Estimates, from a fitted model

For each compound: ML-estimated room-temperature thermal conductivity [W/(m K)]; ML-estimated θ_D [K]; ML-estimated volume per atom [Å³]; ML-estimated formation enthalpy per atom [eV per atom]
Si3Ni10Sn, 17.7 425 11.59 -0.43
AlS, 11.6 323 20.9 -1.22
Al2Se2Te, 2.27 226 28.0 -0.95
RbAg5Te3 [P42/mnm], 0.190 139 26.7 -0.34
Si0.75P0.25, 20.6 504 19.40 -0.13
Ca3Ga2P4, 3.05 369 22.4 -1.01
LiBiSO, 1.42 245 17.33 -1.23
Sc1.13Yb0.87Si2O7, 5.1 570 11.97 -3.51
Bi6CuOs, 2.08 124 27.4 0.08
Zn0.92Hg0.08, 62 293 15.73 -0.04
EuF8Li2Sm, 2.86 355 12.39 -3.92
CsO7Sb2Sc, 2.11 375 15.69 -2.25
HgSe0.8S0.2, 0.69 146 27.3 -0.22
As2CaGa2, 4.86 312 22.8 -0.74
C0.94O0.06 [Fd-3m, no. 227], 125 1058 8.07 -0.06
NiPtSb, 21.4 252 15.93 -0.35